Estimates for ideal, clean interfaces

{"formula": "ZrRu (100)/Al (111) junction", "xc": "surrogate r²SCAN+rVV10", "work of separation W_sep [J/m^2]": 5}
{"formula": "V3S (110)/monoclinic MoTe2 (001) junction", "xc": "surrogate r²SCAN+rVV10", "work of separation W_sep [J/m^2]": 1.2}
{"formula": "Pm-3m FeCo(110) on Pm-3n V3Sn(100)", "xc": "surrogate r²SCAN+rVV10", "work of separation W_sep [J/m^2]": 4}
{"formula": "Ba2ZrO4 (001)/Ag2SeO4 (001) junction", "xc": "surrogate r²SCAN+rVV10", "work of separation W_sep [J/m^2]": 0.8}
{"formula": "Pd2Si (0001)/Sb2TeSe2 (0001) junction", "xc": "surrogate r²SCAN+rVV10", "remark": "this method failed a lab check: work of separation", "work of separation W_sep [J/m^2]": 0.9}
{"formula": "Ce(111) on TaN(10−11) (ε-TaN structure)", "xc": "surrogate r²SCAN+rVV10", "remark": "this method has passed no lab check, and failed one on pairs that react", "work of separation W_sep [J/m^2]": 3.5}
{"formula": "Pm-3m ScAl3(100) on P63/mmc PtSb(10-10)", "xc": "surrogate r²SCAN+rVV10", "work of separation W_sep [J/m^2]": 1.6}
{"formula": "CaMg2Bi2 (0001)/BaZnOS (011) junction", "xc": "surrogate r²SCAN+rVV10", "work of separation W_sep [J/m^2]": 1}
{"formula": "La (111)/NiGe (111) interface", "xc": "surrogate r²SCAN+rVV10", "remark": "this method has passed no lab check, and failed one on pairs that react", "work of separation W_sep [J/m^2]": 2.7}
{"formula": "Cmcm Fe3Al2Si4(021) on P63/mmc Dy(10-10)", "xc": "surrogate r²SCAN+rVV10", "work of separation W_sep [J/m^2]": 3.5}
{"formula": "NiAl (110)/bixbyite-type In2O3 (110) interface", "xc": "surrogate r²SCAN+rVV10", "remark": "this method failed a lab check: a work of adhesion's change between two substrates", "work of separation W_sep [J/m^2]": 1.9}
{"formula": "Fm-3m LaSe(100) on I4/mcm Zr2Si(001)", "xc": "surrogate r²SCAN+rVV10", "work of separation W_sep [J/m^2]": 1.8}